## SrB2O4 [R3c, no. 161]
ML-r²SCAN results
vibrational free energy (100 K): 106 meV/atom

## Mo3CuInTa4O18 [P2/c, no. 13]
ML-r²SCAN results
vibrational free energy (100 K): 65 meV/atom

## Zn3Y2 [Immm, no. 71]
ML-r²SCAN results
vibrational free energy (100 K): 17 meV/atom

## HoAgRb2F6 [P2_1/c, no. 14]
ML-r²SCAN results
vibrational free energy (100 K): 25 meV/atom

## Mn2P4O13 [C222_1, no. 20]
ML-r²SCAN+U results
vibrational free energy (100 K): 97 meV/atom

## PdHf2Lu2Y4O15 [P1, no. 1]
ML-r²SCAN results
vibrational free energy (100 K): 60 meV/atom

## Ga2Al4Te7Se2 [C2, no. 5]
ML-r²SCAN results
vibrational free energy (100 K): 24 meV/atom

## Sn2MnY4AsSe6 [R3, no. 146]
ML-r²SCAN+rVV10 results
vibrational free energy (100 K): 17 meV/atom

## MoNi5Cu3InNb [Pm, no. 6]
ML-r²SCAN results
vibrational free energy (100 K): 30 meV/atom

## CrVO4 [I4_1md, no. 109]
ML-r²SCAN+U results
vibrational free energy (100 K): 75 meV/atom

## Cr4BiMnS8 [F-43m, no. 216]
ML-r²SCAN results
vibrational free energy (100 K): 39 meV/atom

## SrSeO3 [Imm2, no. 44]
ML-r²SCAN results
vibrational free energy (100 K): 56 meV/atom

## KGe2V3O9 [P6_3/mmc, no. 194]
ML-r²SCAN+U results
vibrational free energy (100 K): 70 meV/atom

## In5Na5Te2Se3S5 [Cc, no. 9]
ML-r²SCAN+rVV10 results
vibrational free energy (100 K): 22 meV/atom

## K2ThGe2O7 [C2/c]
ML-r²SCAN results
vibrational free energy (100 K): 58 meV/atom

## VCa6O8 [Fm-3m, no. 225]
ML-r²SCAN results
vibrational free energy (100 K): 58 meV/atom

## HfZrCa2Ge2O10 [P-1, no. 2]
ML-r²SCAN results
vibrational free energy (100 K): 67 meV/atom

## Sn5Ca [Immm, no. 71]
ML-r²SCAN results
vibrational free energy (100 K): 7 meV/atom

## BiB3O6 [C2/c, no. 15]
ML-r²SCAN results
vibrational free energy (100 K): 111 meV/atom

## Sr2Zn6B3Au18 [F222, no. 22]
ML-r²SCAN results
vibrational free energy (100 K): 16 meV/atom

## Al4MnZnS8 [P-4, no. 81]
ML-r²SCAN results
vibrational free energy (100 K): 47 meV/atom

## IrMgSr2O6 [I4/m, no. 87]
ML-r²SCAN results
vibrational free energy (100 K): 59 meV/atom

## Ra2YbRuO6 [Fm-3m]
ML-r²SCAN results
vibrational free energy (100 K): 49 meV/atom

## CdHgS2 [I-42d, no. 122]
ML-r²SCAN results
vibrational free energy (100 K): 20 meV/atom